Estimated by a model fitted to DFT

ML-estimated HSE06 predicts that a nearest-neighbor pair of interstitial Cu and As replacing an O atom in Hf0.5Zr0.5O2 in hafnia's polar orthorhombic form, with Hf and Zr in alternate (001) planes (remark: shallow levels aren't counted) has a transition level for +8/+7 relative to the VBM of 0.77 eV.
surrogate HSE06 predicts that the Na_Al-H_i complex in w-AlN (remark: shallow levels aren't counted) has a +1/0 level relative to the VBM of 0.68 eV.
ML-HSE06 predicts that the Sc-on-Hf substitution and substitutional B on the Si site side by side in hafnon (HfSiO4) (remark: shallow levels aren't counted) has a +1/0 charge-state transition energy above the VBM of 0.34 eV.
surrogate HSE06 predicts that the Zr_Ge-C_i complex in rutile GeO2 (space group P42/mnm) (remark: shallow levels aren't counted) has a +1/0 thermodynamic level (from VBM) of 2.87 eV.
ML-predicted HSE06 gives a complex of a Hf vacancy and a Cu_i interstitial in m-HfO2 (remark: shallow levels aren't counted) a E(-2/-3) − E_VBM of 3.59 eV.
ML-estimated HSE06 predicts that I on O's site next to Zr on Mg's site in periclase (MgO) (remark: shallow levels aren't counted) has a transition level above valence band (+2/+1) of 4.74 eV.
surrogate HSE06 predicts that interstitial Cu next to interstitial N in diamond cubic Si (space group Fd-3m) (remark: shallow levels aren't counted) has a +1/0 level, VBM-referenced of 0.14 eV.
surrogate HSE06 gives a Ca_B substitution paired with substitutional Cl on the N sublattice in cubic BN (remark: shallow levels aren't counted) a transition level for +1/0 relative to the VBM of 5.45 eV.
estimated HSE06 predicts that an interstitial Cu atom and the Ca-on-Si substitution on neighbouring sites in α-quartz SiO2 (remark: shallow levels aren't counted) has a (+2/+1) level measured from the valence band maximum of 0.5 eV.
ML-predicted HSE06 gives a complex of a F atom occupying an O site and an extra, interstitial Cl atom in bixbyite Sc2O3 (remark: shallow levels aren't counted) a transition level above valence band (+3/+2) of 0.14 eV.
ML-predicted HSE06 gives N in place of one P atom beside Mo at an In site in zinc-blende InP (remark: shallow levels aren't counted) a ε(0/-1) referenced to the valence band edge of 1.31 eV.
estimated HSE06 gives the nearest-neighbour configuration of the Mn interstitial and substitutional Zn on the Ti site in anatase (TiO2) (remark: shallow levels aren't counted) a position of the +2/+1 level above the VBM of 2 eV.
ML-HSE06 gives the Mg_Si-Na_C pair in 4H-SiC (space group P63mc) (remark: shallow levels aren't counted) a transition level above valence band (0/-1) of 1.79 eV.
surrogate HSE06 predicts that the vanadium interstitial next to the H interstitial in cubic indium oxide (remark: shallow levels aren't counted) has a (+1/0) donor level above the valence band of 2.59 eV.
ML-predicted HSE06 predicts that the Mg_Zn-Na_Zn pair in zinc-blende ZnSe (remark: shallow levels aren't counted) has a E(0/-1) − E_VBM of 0.04 eV.
estimated HSE06 gives Ca substituting for Al next to a single Be interstitial in α-Al2O3 (space group R-3c) (remark: shallow levels aren't counted) a +1/-1 thermodynamic level (from VBM) of 6.35 eV.
estimated HSE06 gives Al in place of one Zr atom next to a Fe interstitial in monoclinic ZrO2 (remark: shallow levels aren't counted) a transition level above valence band (0/-1) of 4.11 eV.
estimated HSE06 predicts that a complex of Zn on the Ga site and an extra, interstitial Fe atom in β-Ga2O3 (remark: shallow levels aren't counted) has a ε(+2/+1) above the valence band maximum of 0.34 eV.
ML-predicted HSE06 predicts that Si on the N sublattice with one S atom in place of a host N atom as its nearest neighbour in α-GaN (remark: shallow levels aren't counted) has a transition level above valence band (+2/+1) of 0.85 eV.
estimated HSE06 gives Ta on the Ga sublattice as a nearest neighbour of Si at a site normally held by Ga in cubic GaAs (remark: shallow levels aren't counted) a (+2/+1) level measured from the valence band maximum of 0.62 eV.
surrogate HSE06 gives W at a site normally held by Ga adjacent to Fe substituting for Ga in In0.5Ga0.5As, with In and Ga in alternate (001) planes (the real alloy is mostly random) (remark: shallow levels aren't counted) a +2/+1 charge-state transition energy above the VBM of 0.05 eV.
ML-predicted HSE06 predicts that the first-neighbour pair formed by one Si atom in place of a host O atom and Ag on the Si sublattice in orthorhombic Si2N2O (remark: shallow levels aren't counted) has a transition level for +3/+2 relative to the VBM of 1.02 eV.
ML-HSE06 gives substitutional Be on the Si sublattice next to interstitial Be in beta-Si3N4 (remark: shallow levels aren't counted) a position of the 0/-2 level above the VBM of 5.05 eV.
ML-HSE06 predicts that a Fe_i interstitial beside zinc in place of one cerium atom in fluorite CeO2 (remark: shallow levels aren't counted) has a ε(0/-1) above the valence band maximum of 2.75 eV.